# ML estimates for materials that may not exist (not first-principles results)

SrThCrNi₂SnSb₄ (No. 129) by ML-r2SCAN => E_f -0.59 eV per atom
Yb₆AuB₈C (No. 11) by ML-r2SCAN => E_f -0.55 eV per atom
CaHf(PO₄)₂ (No. 12) by ML-r2SCAN => E_f -3.07 eV per atom
Ba3CePaSe3S10 (C2) by ML-r²SCAN+rVV10 => E_f -1.63 eV per atom
BiNa₃Te₃ (No. 148) by ML-r²SCAN+rVV10 => E_f -0.79 eV per atom
MgNi₇C₃₂O₃₂ (No. 146) by ML-r2SCAN => E_f -0.65 eV per atom
CuK₂BS₃ (No. 59) by ML-r²SCAN+rVV10 => E_f -0.95 eV per atom
Mg₉Ag₃Ir₂Au₁₀ (No. 65) by ML-r2SCAN => E_f -0.45 eV per atom